The following values are all machine-learning estimates of the named functional's results, rather than calculations or measurements. Some random noise has been added.

System: Ni(001) bonded to HfO2(001) (baddeleyite structure) with 9.5e14 atoms/cm² of Ti in between (remark: this method failed a lab check: a work of adhesion's change between two substrates); functional: estimated r2SCAN+rVV10; film-substrate work of separation (including relaxation, with the impurity remaining on the surface where it is more stable): 3.5 J/m².
As for the Au(111)/FeSi-type RhSi(001) junction incorporating 0.87 ML of H (remark: this method has passed no lab check, and failed one on pairs that react), the relaxed work of separation (impurity left on the energetically preferred surface) with estimated r2SCAN+rVV10 comes out at about 0.7 J/m².
Note on Ce(001)/anti-CdI2-type Ta2C(01-12) with 8.8 atoms of Cl per square nanometre between film and substrate (remark: not checked against measurements): work of separation (relaxed separated slabs minus the joined interface, per unit area, with the impurity on its preferred side) with estimated r2SCAN is about 1.1 J/m².
The estimated r2SCAN+rVV10 relaxed film-substrate work of separation for the TiAl(101)-on-La2SiO5(-101) (X1 oxyorthosilicate structure) interface carrying 9.7e14 C atoms per square centimetre (remark: this method failed a lab check: a work of adhesion's change between two substrates) is 0.91 J/m².
Going by estimated r2SCAN+rVV10, the work of separation (relaxed separated slabs minus the joined interface, per unit area, with the impurity on its preferred side) for the Ni(111)/Ta-ended ε-TaN-type TaN(0001) boundary decorated with 0.31 ML of B (remark: this method has passed no lab check, and failed one on pairs that react) should be about 5.7 J/m2.
Our estimated r2SCAN+rVV10 estimate of the work of separation for Ru(0001)/corundum-type In2O3(0001) with 11.5 atoms of Cl per square nanometre between film and substrate (remark: this method failed a lab check: a work of adhesion's change between two substrates) is 0.53 J/m².
Next is rutile-type TiO2(110) covered first with 9.6e14 atoms/cm² of O and then with Ag(111) (remark: this method failed a lab check: a work of adhesion's change between two substrates), where estimated r2SCAN+rVV10 puts the impurity-modified work of separation at about 0.93 J/m2.
This section concerns Rh(111) in contact with LiGaO2(010) (β-NaFeO2 structure) across an interface containing 7.5 atoms of H per square nanometre (remark: not checked against measurements), whose relaxed separation work (lower of the values for leaving the impurity on the film or on the substrate) in estimated r2SCAN is 0.9 J/m².
The estimated r2SCAN+rVV10 number for the relaxed work of adhesion of a layer of Fe(110) on a substrate of NiGe(210) (MnP structure) with H at 0.60 monolayer coverage sandwiched between them (remark: this method has passed no lab check, and failed one on pairs that react) is 2.1 J/m².
